Estimates, from a fitted model

# ML-estimated volume per atom [Å³]
InAs3H18C6S6O6 = 12.8
Cd22W = 21
Cu1 S4 Se1 = 23
In2 Ni5 O11 Sr3 = 12.3
Ag1 Ca2 O6 Zn3 = 13.6
Ba2 Ga1 S5 Sb1 = 27
BaYbAgP2 = 24
Cr1 Cs3 I12 Pb3 = 44
F6 K2 O4 Sb2 Se1 = 16.1
ZnH6C3S3I = 16.0
Lu1 Ti1 = 23
NaCs3Te2 = 46
Br26 Pd3 Rb6 Se2 = 33
F3 K3 Mo1 O3 = 16.9
Au1 Br2 O2 Rb5 (Pbam, #55) = 30
Cl2 Co1 H7 N1 O2 Si2 = 12.6
Ca7 In3 N2 = 25
Cs1 Er1 O2 = 18.2
Cd2 Sb1 Si1 (Pmmm, #47) = 25
Br1 Cl3 Cu1 Na2 = 24
Bi1 Cr1 Se1 = 24
Br6 Rb3 W1 = 36
Ca1 Eu2 O5 Pt1 = 13.3
Al3 P1 = 18.6
P4 W1 Y1 = 16.7
K3 Nb8 O35 P5 Sr3 = 14.0
P-1 KPt = 29
Li10Hg3Cl16 = 21
B1 Co14 Y2 = 12.8
P4nc Ba5Sr4Sb5 = 40
La2 Mn1 O6 Sc1 = 12.7
TlLuF4 = 16.1